Estimated by a model fitted to DFT

CuPd(110)/BaO-terminated BaSnO₃(001) stack / ML-predicted r2SCAN+rVV10 (remark: this method failed a lab check: a work of adhesion's change between two substrates) / work of separation W_sep 0.9 J m-2
cubic ZrC(100)/orthorhombic PbBr₂(100) junction / ML-predicted r2SCAN+rVV10 (remark: this method failed a lab check: work of separation) / work of separation W_sep 0.68 J m-2
C49 ZrSi₂(001)/α-V₂C(111) junction / ML-predicted r2SCAN+rVV10 / work of separation W_sep 3.58 J m-2
orthorhombic Cu₃Sn(001)/antiperovskite Ti₃InN(100) junction / ML-predicted r2SCAN+rVV10 / work of separation W_sep 2.53 J m-2